Predictions of a model fitted to DFT for known or invented materials:

ML-r2SCAN, quasi-harmonic to first order run on Ca3O14Pb4Zn3 (#36) finished: mean linear thermal expansion at 300 K by r2SCAN = 8.4 10⁻⁶/K
ML-r²SCAN run on Ga2Te3 (gallium(III) telluride) (#167) finished: mean linear thermal expansion at 300 K = 16.8 ppm/K
ML-r2SCAN, quasi-harmonic to first order run on Al3B6Rh20 (#225) finished: mean linear thermal expansion at 300 K by r2SCAN = 9.0 10⁻⁶/K
ML-r²SCAN run on As6Ba10O24S (#147) finished: mean linear thermal expansion at 300 K = 13.5 ppm/K
ML-r²SCAN run on Sb4Zr5 (#193) finished: mean linear thermal expansion at 300 K = 10.9 ppm/K
ML-r2SCAN, quasi-harmonic to first order run on SbSi6Sn (#200) finished: mean linear thermal expansion at 300 K by r2SCAN = 6.2 10⁻⁶/K
ML-r²SCAN run on CuSn (#12) finished: mean linear thermal expansion at 300 K = 17.7 ppm/K
ML-r2SCAN, quasi-harmonic to first order run on Fe5Na4Si24 (#223) finished: mean linear thermal expansion at 300 K by r2SCAN = 10.4 10⁻⁶/K
ML-r2SCAN, quasi-harmonic to first order run on C6CrRu3Tb4 (#85) finished: mean linear thermal expansion at 300 K by r2SCAN = 6.6 10⁻⁶/K
ML-r2SCAN, quasi-harmonic to first order run on Al2Ti5Zn (#197) finished: mean linear thermal expansion at 300 K by r2SCAN = 9.3 10⁻⁶/K
ML-r²SCAN run on CaIrO3 (Cmcm) finished: mean linear thermal expansion at 300 K = 7.5 ppm/K
ML-r²SCAN run on ordered Mg7Ge0.125Si0.875N6 (#22) finished: mean linear thermal expansion at 300 K = 7.4 ppm/K
ML-r2SCAN, quasi-harmonic to first order run on Co2PaZn (#225) finished: mean linear thermal expansion at 300 K by r2SCAN = 14.6 10⁻⁶/K
ML-r2SCAN, quasi-harmonic to first order run on Ca15Ga3In3Ir3Zn2 (#82) finished: mean linear thermal expansion at 300 K by r2SCAN = 16.1 10⁻⁶/K
ML-r2SCAN+rVV10 run on AgIrS2 (P63/mmc) finished: mean linear thermal expansion at 300 K = 4.9 ppm/K
ML-r2SCAN+rVV10 run on BaMo7S8Se7 (#148) finished: mean linear thermal expansion at 300 K = 9.2 ppm/K
ML-r2SCAN, quasi-harmonic to first order run on AlAsO4 (aluminum arsenate) (#109) finished: mean linear thermal expansion at 300 K by r2SCAN = 5.9 10⁻⁶/K
ML-r2SCAN, quasi-harmonic to first order run on As2K2Se3 (#198) finished: mean linear thermal expansion at 300 K by r2SCAN = 31.0 10⁻⁶/K
ML-r²SCAN run on LiO2W (#194) finished: mean linear thermal expansion at 300 K = 16.5 ppm/K
ML-r2SCAN, quasi-harmonic to first order run on CuPd3 (#221) finished: mean linear thermal expansion at 300 K by r2SCAN = 12.9 10⁻⁶/K
ML-r2SCAN, quasi-harmonic to first order run on KMg4P3 (Cmcm) finished: mean linear thermal expansion at 300 K by r2SCAN = 16.4 10⁻⁶/K
ML-r2SCAN+rVV10, quasi-harmonic to first order run on Bi4SbSr2 (#69) finished: mean linear thermal expansion at 300 K by r2SCAN = 20.9 10⁻⁶/K
ML-r2SCAN+U run on NaVO3 (sodium metavanadate) (#15) finished: mean linear thermal expansion at 300 K = 21.6 ppm/K
ML-r²SCAN run on BCoGa (#11) finished: mean linear thermal expansion at 300 K = 10.7 ppm/K
ML-r2SCAN, quasi-harmonic to first order run on CoN4Tc3 (#12) finished: mean linear thermal expansion at 300 K by r2SCAN = 7.0 10⁻⁶/K
ML-r2SCAN, quasi-harmonic to first order run on La2NiRh3Sn4 (#115) finished: mean linear thermal expansion at 300 K by r2SCAN = 10.9 10⁻⁶/K
ML-r2SCAN+rVV10, quasi-harmonic to first order run on Au4BaClSb2Sn2 (#6) finished: mean linear thermal expansion at 300 K by r2SCAN = 15.2 10⁻⁶/K
ML-r²SCAN run on TiTaC2 (P4/mmm) finished: mean linear thermal expansion at 300 K = 5.8 ppm/K
ML-r2SCAN, quasi-harmonic to first order run on ordered Cs0.5Rb0.5LaF4 (#62) finished: mean linear thermal expansion at 300 K by r2SCAN = 19.8 10⁻⁶/K
ML-r2SCAN, quasi-harmonic to first order run on FeIn2O6Rh (#155) finished: mean linear thermal expansion at 300 K by r2SCAN = 5.9 10⁻⁶/K
ML-r2SCAN, quasi-harmonic to first order run on KHf2N3 (P63/mmc) finished: mean linear thermal expansion at 300 K by r2SCAN = 8.2 10⁻⁶/K
ML-r²SCAN run on In3Rh (#139) finished: mean linear thermal expansion at 300 K = 15.3 ppm/K